crystal & space group & system & method & E$_{mig}$ [eV] \\
\hline
tetragonal MgIn$_{2}$SnN$_{4}$ & I$\bar{4}$2m & migration of the Mg vacancy, ion charge: 2, path: the easiest & ML-r2SCAN on a learned potential's paths & 3.61 \\